Estimates only: a machine-learned model predicted what each named method would give, and no value below is a calculation or measurement. Some random noise has been added.

The entry for Co(0001) on VB(111) with 8.6 atoms of Cl per square nanometre between them (remark: this method has passed no lab check, and failed one on pairs that react) records the ML-r2SCAN+rVV10 relaxed work of separation (cost per unit area of detaching the film, with the impurity on the more favourable face) as 0.78 J m-2.
The short answer is that the ML-DFT-r2SCAN relaxed separation energy per unit area for RuAl(110) on NbB(111) with 3.2e14 F atoms per square centimetre between them (remark: not checked against measurements) is 2.59 J m-2.
Question: For the In(101)/polar orthorhombic hafnia-type HfO2(100) junction incorporating 10.5 atoms of F per square nanometre (remark: this method failed a lab check: a work of adhesion's change between two substrates), what is the interfacial work of separation (both surfaces relaxed, impurity retained by the one that binds it more strongly) in ML-r2SCAN+rVV10? Answer: 2.1 J m-2.
When Zn(0001)/Ti-terminated Ti2AlC(0001) with S at a dose of 1.2e15 cm^-2 between film and substrate (remark: this method has passed no lab check, and failed one on pairs that react) is treated with ML-r2SCAN+rVV10, the relaxed separation work is 1.0 J m-2.
Within the ML-r2SCAN+rVV10 approximation, the interfacial work of separation (both surfaces relaxed, impurity retained by the one that binds it more strongly) for an interface holding 3.8e14 atoms/cm² of N between Au(001) and VB(111) (remark: this method has passed no lab check, and failed one on pairs that react) takes the value about 2.30 J m-2.
For the Bi(0001)/WO3(-101) interface with an amount of S equivalent to 2.67 ML (remark: not checked against measurements), the separation energy per unit area (after relaxation, impurity kept on the side that minimizes the energy) expected from ML-DFT-r2SCAN is 0.2 J m-2.
The entry for a film of Rh(001) on MgGa2O4(001) with S at an areal density of 7.2 nm^-2 at the interface (remark: not checked against measurements) records the ML-DFT-r2SCAN work of separation (relaxed separated slabs minus the joined interface, per unit area, with the impurity on its preferred side) as 0.0 J m-2.
Based on ML-r2SCAN+rVV10, the separation energy per unit area (after relaxation, impurity kept on the side that minimizes the energy) for the Ti(0001)/WC-terminated W2C(110) stack with F at a dose of 8.8e14 cm^-2 between the layers (remark: this method has passed no lab check, and failed one on pairs that react) is estimated at 3.18 J m-2.
